These notes report only estimates from a machine-learned model of what the named methods would give, not calculations or measurements. Some random noise has been added.

With exchange and correlation described by ML-HSE06, the binding energy (energy released when two neutral defects form a neutral pair) for the nearest-neighbour configuration of a single Mo interstitial and one As atom in place of a host Ge atom in germanium is 0.7 eV.
According to ML-HSE06, the interstitial binding energy (relative to the existing neutral cluster and a distant neutral interstitial, positive if bound) for one Nb atom in an interstitial position attached to the vacancy-centred B3V cluster in Ge equals 4.3 eV.
Going by ML-HSE06, the binding energy (energy released when two neutral defects form a neutral pair) for the 1NN complex of the Cr_i defect with the N-on-Si substitution in silicon should be 2.06 eV.
Within the ML-HSE06 approximation, the interstitial trapping energy (energy before capture minus energy after, neutral charge states throughout) for a single Ni interstitial bound to a vacancy decorated with two Bi on adjacent substitutional sites in silicon takes the value 2.0 eV.
